# Learned estimates of DFT results for real and hypothetical materials (not first-principles results)

ML-r2SCAN and HSE06 gives Cu3V5RaO17 (P3) a static dielectric constant κ of 14.0.